Machine-learning estimates, not calculations

Q: What does estimated HSE06 give for a pair made of Ni on the C site and Ge on the Si site in 4H-SiC (remark: shallow levels aren't counted)?
A: The ε(+1/+2) − E<sub>v</sub> is 0.59 eV.

Q: What does ML-estimated HSE06 give for a pair made of a H interstitial defect and Ga on the Ge site in zincblende SiGe (an ordered alloy) (remark: shallow levels aren't counted)?
A: The ε(−2/0) − E<sub>v</sub> is 1.04 eV.